Properties predicted by machine learning for known or invented materials (not simulated directly).

ML-DFT-r2SCAN gives Ba6SrSi2NiIr (space group I-4m2) a λ_dip (reflectance) of 493 nm. ML-r²SCAN+rVV10 predicts that C16H20Co2MgNb2O22 (space group P-1) has a valence-band density-of-states effective mass of 11 m0. ML-r²SCAN+SOC gives Tl₂MgS₄ (space group R-3m, #166) a SOC-induced spin-splitting parameter α (conduction band) of 0.000 eV Å. ML-r²SCAN+U+rVV10 gives Na3Tl3MnCl8 (space group R-3m) an estimated smallest valence-to-conduction band separation at the same k-point of 3.5 eV. ML-r²SCAN+rVV10 gives NaTlCuCl6 (space group C2) an energy separation to the next valence band of the same spin of 0.27 eV. ML-DFT-r2SCAN gives HfTi₂AlCoAu (space group Pnma, #62) a S-wave velocity VS of 2.6 km/s. ML-DFT-r2SCAN predicts that Ba₆Nb₂O (space group I4mm, #107) has a density of electronic states at εF of 0.8 per eV per atom. ML-r²SCAN+rVV10 gives trigonal Ti₆O(0001) grown on orthorhombic Sr₃P₄(010) an interface dipole Δ of 1.8 eV. ML-r²SCAN+U and HSE06 gives Ca₂Sc₄Co₃O₁₃ (space group P1, #1) a max. e31,f (clamped film) of 0.6 C/m2. ML-r²SCAN+U gives Ra₂Co(SeO₃)₂Cl₂ (space group Pnnm, #58) a maximum phonon gap width Δω_max of 131 1/cm. ML-DFT-r2SCAN gives CaHg₄O₅ (space group P3m1, #156) an effective d33 along the optimum direction of 13 pC/N. ML-DFT-r2SCAN predicts that CIn₅ (space group I4/mcm, #140) has a Poisson coefficient of 0.33. ML-DFT-r2SCAN predicts that Sr₆Ti₂₂Cu₂Pd₅ (space group I-4m2, #119) has an estimated electronic band gap Eg with SOC included of 0.0 eV. ML-r²SCAN+rVV10 gives LiBiMo3PdPt3 (space group P2) an electronic DOS g(EF) of 0.47 per eV per atom. ML-r²SCAN+rVV10 and r²SCAN predicts that AgMgBiTe₃ (space group Cm, #8) has a hydrostatic d coefficient magnitude of 7.5 pC/N. ML-DFT-r2SCAN gives Pd₄Zn₂Au₃ (space group C2/m, #12) an intensity reflection coefficient at 450 nm of 52 %.